Rough figures, taken from calculations and perturbed at random

Task: estimate the approximate HSE06 result for a single La atom replacing Hf immediately neighbouring a single W atom replacing Hf in monoclinic HfO2 in P21/c.
Answer: location of ε(-1/-2) above the valence band edge 5.32 eV